Surrogate-model predictions

| Compound | Symmetry | Case | Functional | Result |
|---|---|---|---|---|
| rhombohedral LaAlO3 | R-3c | nearest-neighbour pair of Li occupying one La site and N at a site normally held by O | ML-HSE06 | binding energy, neutral complex from neutral partners 1.93 eV |
| ZB GaAs | - | Br on As's site next to Na on Ga's site | ML-estimated HSE06 | binding energy for all-neutral constituents 3.55 eV |
| α-quartz SiO2 | - | nearest-neighbor pair of Lu at a Si site and As at a Si site | surrogate HSE06 | binding energy (positive if they attract) (As_Si(-1) + Lu_Si(-1) → As_Si–Lu_Si(-2)) -0.34 eV |
| hexagonal La2O3 | P-3m1 | nearest-neighbour configuration of interstitial N and substitutional In on the La site | surrogate HSE06 | equilibrium binding energy at mid-gap 0.41 eV |
| alpha-Al2O3 | R-3c | Se on O's site next to Ti on Al's site | surrogate HSE06 | binding energy associated with Se_O(+1) + Ti_Al(+1) → Se_O–Ti_Al(+2) -0.2 eV |
| HfO2 | Pca21 | Li_Hf-Sr_Hf complex | estimated HSE06 | binding energy (positive if they attract) (Fermi level at the conduction band's bottom) -0.65 eV |
| sinoite (Si2N2O) | - | B on Si's site next to Ti on Si's site | ML-estimated HSE06 | charge-neutral pair binding energy 0.39 eV |
| 4H-SiC | - | F at an interstitial site in the first coordination shell of Cl occupying one Si site | estimated HSE06 | binding energy (attraction positive) for Cl_Si(+3) + F_i(-1) → Cl_Si–F_i(+2) 2.83 eV |
| β-Ga2O3 | C2/m | nearest-neighbor pair of a potassium interstitial and zinc in place of one gallium atom | ML-estimated HSE06 | equilibrium binding energy at the host's own trapped hole's level 0.03 eV |
| wurtzite GaN | P63mc | Zr substituting for Ga beside substitutional Fe on the Ga sublattice | surrogate HSE06 | stabilization energy of the pair in Fe_Ga(-1) + Zr_Ga(+1) → Fe_Ga–Zr_Ga(0) 0.71 eV |
| zinc-blende ZnSe | F-43m | single C atom replacing Se in the first coordination shell of La substituting for Zn | estimated HSE06 | fixed-charge binding energy (q = +1) 0.66 eV |
| CaF2 | Fm-3m | Br_F-P_Ca complex | ML-HSE06 | binding energy for Br_F(0) + P_Ca(+3) → Br_F–P_Ca(+3) 1.82 eV |
| rutile GeO2 | P42/mnm | C_i-Cl_i pair | surrogate HSE06 | energy released by the reaction C_i(+4) + Cl_i(+1) → C_i–Cl_i(+5) -0.77 eV |
| wurtzite AlN | P63mc | nearest-neighbor pair of a carbon interstitial and a beryllium atom occupying an aluminum site | estimated HSE06 | binding energy (positive if they attract) (between neutral defects) 3.34 eV |
| diamond cubic Si | Fd-3m | interstitial Be next to interstitial Ni | ML-HSE06 | Fermi-level-dependent binding energy at the conduction band's bottom 0.41 eV |
| zinc-blende InP | F-43m | substitutional Sr on the In site directly beside N occupying one P site | ML-estimated HSE06 | binding energy (positive if they attract) (Fermi level at mid-gap) 0.64 eV |
| tungstenite (WS2) | P63/mmc | Nb_W-Zr_W pair | estimated HSE06 | energy gain upon Nb_W(-1) + Zr_W(-2) → Nb_W–Zr_W(-3) -1.13 eV |
| bixbyite In2O3 | - | nearest-neighbor pair of an extra, interstitial Fe atom and C at an O site | surrogate HSE06 | complex binding energy for total charge +8 -2.88 eV |
| BN | F-43m | single Na atom replacing B in the first coordination shell of Be on the B sublattice | ML-estimated HSE06 | complex binding energy with E_F at mid-gap -1.37 eV |
| wurtzite ZnO | P63mc | nearest-neighbour configuration of a single F interstitial and a vacancy on the O sublattice | surrogate HSE06 | pair binding energy for a Fermi level at the valence band's top 1.09 eV |
| InGaZnO4 | P2/m | nearest-neighbor pair of Ti in place of one Ga atom and Ta in place of one Ga atom, an ordered alloy | estimated HSE06 | E_B (neutral) -0.45 eV |
| bulk 2H-WSe2 | - | nearest-neighbor pair of interstitial Li and Mg in place of one W atom | ML-predicted HSE06 | binding energy (positive if they attract) (Mg_W(-1) + Li_i(+1) → Mg_W–Li_i(0)) 0.63 eV |
| zinc-blende SiGe | F-43m | Au on Ge's site next to interstitial F, an ordered alloy | ML-estimated HSE06 | binding energy of the -1 complex 0.6 eV |
| zircon-type HfSiO4 | - | Al_Si-B_Si pair | surrogate HSE06 | association energy for Al_Si(-1) + B_Si(0) → Al_Si–B_Si(-1) 0.32 eV |
| HfZrO4 | Pc | Cu_Zr-Ti_Zr complex, an ordered alloy | ML-estimated HSE06 | binding energy (attraction positive) for Cu_Zr(-1) + Ti_Zr(0) → Cu_Zr–Ti_Zr(-1) 0.37 eV |
| rutile SnO2 | - | Mg on Sn's site next to interstitial H | estimated HSE06 | binding energy (positive if they attract) (Mg_Sn(-1) + H_i(+1) → Mg_Sn–H_i(0)) 1.06 eV |
| monoclinic ZrO2 | - | H_i-Ni_i pair | ML-estimated HSE06 | pair binding energy at total charge -1 0.45 eV |
| zircon-type ZrSiO4 | - | Lu atom occupying a Si site next to Zn replacing a Si atom | ML-predicted HSE06 | binding energy in the neutral charge state 0.76 eV |
| β-Si3N4 | - | first-neighbour pair formed by the Al_Si substitutional defect and one Ag atom in place of a host Si atom | ML-predicted HSE06 | binding energy associated with Ag_Si(0) + Al_Si(0) → Ag_Si–Al_Si(0) 0.51 eV |
| diamond | - | B_C-Mo_C complex | surrogate HSE06 | pair binding energy for a Fermi level at the conduction band's bottom 0.03 eV |
| In0.5Ga0.5As, with In and Ga in alternate (001) planes (the real alloy is mostly random) | - | 1NN complex of a single Ge atom replacing In with substitutional Sn on the Ga site | ML-estimated HSE06 | binding energy (positive if they attract) (Fermi level at mid-gap) -0.27 eV |
| germanium | - | antimony atom occupying a germanium site beside substitutional silver on the germanium sublattice | surrogate HSE06 | defect-pair binding energy for Ag_Ge(-2) + Sb_Ge(+1) → Ag_Ge–Sb_Ge(-1) 0.81 eV |